Output of a DFT surrogate for known or invented materials (not first-principles results).

When GeSbBr8 (C2) is calculated with ML-r2SCAN+rVV10, the electron effective mass m* is 2.34 m₀.